Estimated by a model fitted to DFT

α-Al2O3, C_Al-K_Al complex
functional: ML-estimated HSE06
fixed-charge binding energy (q = -1): 2.17 eV

B1 MgO, N_i interstitial beside an extra, interstitial Li atom
functional: ML-estimated HSE06
equilibrium binding energy at the valence band's top: -0.83 eV

fluorite CeO2, B on Ce's site next to Sr on Ce's site
functional: estimated HSE06
binding energy (positive if they attract) (B_Ce(+1) + Sr_Ce(-2) → B_Ce–Sr_Ce(-1)): 1.26 eV

monoclinic ZrO2, Hf occupying one Zr site in the first coordination shell of S at a site normally held by O
functional: surrogate HSE06
complex binding energy, Hf_Zr(0) + S_O(-1) → Hf_Zr–S_O(-1): 0.06 eV

C in Fd-3m, In on C's site next to interstitial Be
functional: surrogate HSE06
binding energy (positive if they attract) (In_C(0) + Be_i(+1) → In_C–Be_i(+1)): 1.49 eV

h-BN in P63/mmc, O interstitial beside Zn at a B site
functional: ML-HSE06
association energy for Zn_B(0) + O_i(0) → Zn_B–O_i(0): 1.26 eV

β-Ga2O3 in C2/m, Fe_i-Ni_i pair
functional: ML-estimated HSE06
complex binding energy with E_F at the host's own trapped hole's level: -1.19 eV

CuAu-I ordered InGaAs2 in P-4m2, Hf occupying one Ga site immediately neighbouring the Ge-on-Ga substitution, an ordered alloy
functional: ML-predicted HSE06
association energy for Ge_Ga(+1) + Hf_Ga(+1) → Ge_Ga–Hf_Ga(+2): -0.26 eV

hexagonal La2O3, sulfur on the oxygen site next to an extra, interstitial chlorine atom
functional: ML-predicted HSE06
binding energy at E_F = mid-gap: 0.61 eV

wurtzite GaN in P63mc, nearest-neighbour configuration of Sn occupying one Ga site and the In_Ga substitutional defect
functional: estimated HSE06
binding energy for all-neutral constituents: -0.02 eV

wurtzite AlN, Nb on Al's site next to Y on Al's site
functional: ML-estimated HSE06
binding energy of the complex formed via Nb_Al(-2) + Y_Al(0) → Nb_Al–Y_Al(-2): 0.54 eV

α-quartz SiO2, Sb at a site normally held by Si in the first coordination shell of Li at a site normally held by Si
functional: ML-HSE06
reaction energy gain for Li_Si(-2) + Sb_Si(+1) → Li_Si–Sb_Si(-1): 2.55 eV

4H-SiC, 1NN complex of Cu at a site normally held by C with substitutional Ge on the Si site
functional: surrogate HSE06
association energy for Cu_C(-3) + Ge_Si(0) → Cu_C–Ge_Si(-3): -0.05 eV

crystalline InGaZnO4, with Ga and Zn ordered in rows, Ca_Ga substitution paired with an O vacancy
functional: ML-estimated HSE06
complex binding energy with E_F at mid-gap: 1.01 eV

2H-MoS2 in P63/mmc, complex of N at a site normally held by S and a single Na interstitial at nearest-neighbour separation
functional: ML-HSE06
binding energy (positive if they attract) (between neutral defects): 1.88 eV

germanium, C on Ge's site next to interstitial C
functional: ML-estimated HSE06
stabilization energy of the pair in C_Ge(0) + C_i(-1) → C_Ge–C_i(-1): 1.43 eV